| formula | space group | case | functional | remark | result |
|---|---|---|---|---|---|
| Sb (0001) on top of scheelite-type CaWO₄ (112) | - | - | ML-r²SCAN+rVV10 | this method failed a lab check | work of separation (WoS) 0.31 J/m2 |
| crystalline NbZrC2 on amorphous Al2O3 | - | - | ML-r2SCAN meta-GGA | a learned potential made the glass; this method failed a lab check | effective work function 3.92 eV |
| KNbSbTeRuO₁₀ | Ccce, No. 68 | Sb-on-Te antisite (Sb_{Te}) | ML-r²SCAN with HSE06 band edges | further charges may be stable | ε(+/0) − Ev 0.62 eV |
| KGaH₃ | P1̄, No. 2 | - | ML-r2SCAN meta-GGA | - | electron effective mass m* 0.78 m_0 |
| Na₂(N₃)I | P4/mbm, No. 127 | - | ML-HSE06 hybrid DFT | - | predicted band gap Eg 5.10 eV |
| CsMnSbCl₆ | P312, No. 149 | - | ML-HSE06 hybrid DFT | - | predicted band gap Eg 4.28 eV |
| amorphous 60GeO₂·40PbO | - | - | ML-r²SCAN with HSE06's shift | a learned potential made the glass; this method failed a lab check | predicted band gap energy by the Tauc method 3.89 eV |
| Sc₆MnZn₂O₁₂ | Pna2₁, No. 33 | neutral vacancy on the O sublattice (V_{O}), at the O-rich extreme | ML-r²SCAN+rVV10 | - | E_f 5.60 eV |
| a-Ge₂₃Si₄₈As₂₉ | - | - | an ML model of a learned potential | - | mass density (ρ) 4.15 g/cm³ |
| Pd4Pt4In | I4/mmm | (211) surface | ML-r2SCAN meta-GGA | - | workfunction 4.91 eV |
| ordered Mg₀.₇₅Zn₀.₂₅Te | P4̄3m, No. 215 | Al replacing Mg (Al_{Mg}) | ML-HSE06 hybrid DFT | further charges may be stable | ε(+/0) − Ev 2.74 eV |
| Bi₂InSe₄Cl | C2/m, No. 12 | absolute temperature 300 K | ML-r²SCAN+rVV10 | - | kL (no isotope scattering) 1.06 W/m·K |